Surrogate-model predictions for possibly hypothetical materials (not first-principles results):

ML-r2SCAN+D3 gives amorphous As20Sb11S53Se16 (remark: a learned potential made the glass) a ΔEf of -0.05 eV/atom.
ML-r2SCAN gives amorphous Si86Sr14 oxynitride with 18% N (remark: a learned potential made the glass) a ΔEf of -2.58 eV/atom.
ML-r2SCAN predicts that amorphous silicon strontium oxide (Sr/(Si+Sr) = 0.23) (remark: a learned potential made the glass) has a ΔEf of -3.02 eV/atom.
ML-r2SCAN predicts that a-Si-Y-La-O-N (cation ratio Si:Y:La = 78:11:11, N/(N+O) = 0.3) (remark: a learned potential made the glass) has a ΔEf of -2.47 eV/atom.
ML-r2SCAN+D3 gives a-Ga–Ge–Si–Se (19 at.% Ga, 15 at.% Ge, 21 at.% Si and 45 at.% Se) (remark: a learned potential made the glass) a ΔEf of -0.27 eV/atom.
ML-r2SCAN gives a-SiScYAlOx (Si:Sc:Y:Al = 68:16:10:6) (remark: a learned potential made the glass) a ΔEf of -3.12 eV/atom.
ML-r2SCAN+D3 gives a-Si–As–Te–Se–S (19 at.% Si, 9 at.% As, 21 at.% Te, 32 at.% Se and 19 at.% S) (remark: a learned potential made the glass) a ΔEf of -0.26 eV/atom.
ML-r2SCAN predicts that a-AlGaTiOx (Al:Ga:Ti = 71:26:3) (remark: a learned potential made the glass) has a ΔEf of -2.90 eV/atom.
ML-r2SCAN predicts that a-SrSiLaYOx (Sr:Si:La:Y = 47:21:17:15) (remark: a learned potential made the glass) has a ΔEf of -3.30 eV/atom.
ML-r2SCAN predicts that a-Nb-Te-O-N (cation ratio Nb:Te = 66:34, N/(N+O) = 0.33) (remark: a learned potential made the glass) has a ΔEf of -1.62 eV/atom.
ML-r2SCAN+D3 predicts that a-Ge–As–Te (5 at.% Ge, 30 at.% As and 65 at.% Te) (remark: a learned potential made the glass) has a ΔEf of 0.11 eV/atom.
ML-r2SCAN gives a-Si-Al-O-N (cation ratio Si:Al = 74:26, N/(N+O) = 0.15) (remark: a learned potential made the glass) a ΔEf of -2.62 eV/atom.
ML-r2SCAN+D3 predicts that a-Si–Sb–Te (11 at.% Si, 7 at.% Sb and 82 at.% Te) (remark: a learned potential made the glass) has a ΔEf of 0.07 eV/atom.
ML-r2SCAN+D3 gives a-Ge–Si–Se–S (26 at.% Ge, 45 at.% Si, 7 at.% Se and 22 at.% S) (remark: a learned potential made the glass) a ΔEf of -0.21 eV/atom.
ML-r2SCAN predicts that a-Si-Sr-Al-Ti-O-N (cation ratio Si:Sr:Al:Ti = 40:27:21:12, N/(N+O) = 0.4) (remark: a learned potential made the glass) has a ΔEf of -2.35 eV/atom.
ML-r2SCAN+D3 gives a-Ga–Si–Te–Se (8 at.% Ga, 2 at.% Si, 84 at.% Te and 6 at.% Se) (remark: a learned potential made the glass) a ΔEf of 0.02 eV/atom.
ML-r2SCAN+D3 gives a-Si–As–Te–S (6 at.% Si, 39 at.% As, 40 at.% Te and 15 at.% S) (remark: a learned potential made the glass) a ΔEf of 0.02 eV/atom.
ML-r2SCAN predicts that a-SiAlYOx (Si:Al:Y = 41:34:25) (remark: a learned potential made the glass) has a ΔEf of -3.21 eV/atom.
ML-r2SCAN gives amorphous Si72Mg28 oxynitride with 20% N (remark: a learned potential made the glass) a ΔEf of -2.49 eV/atom.
ML-r2SCAN+D3 predicts that a-Si–S (22 at.% Si and 78 at.% S) (remark: a learned potential made the glass) has a ΔEf of -0.41 eV/atom.
ML-r2SCAN+D3 gives a-Y–Ga–As–Se–S (19 at.% Y, 14 at.% Ga, 24 at.% As, 2 at.% Se and 41 at.% S) (remark: a learned potential made the glass) a ΔEf of -0.95 eV/atom.
ML-r2SCAN gives a-YAlTaOx (Y:Al:Ta = 59:26:15) (remark: a learned potential made the glass) a ΔEf of -3.44 eV/atom.
ML-r2SCAN predicts that amorphous Al69Si24Mg7 oxide (remark: a learned potential made the glass) has a ΔEf of -3.05 eV/atom.
ML-r2SCAN+D3 gives a-Ge–Si–As–Te (35 at.% Ge, 10 at.% Si, 32 at.% As and 23 at.% Te) (remark: a learned potential made the glass) a ΔEf of 0.07 eV/atom.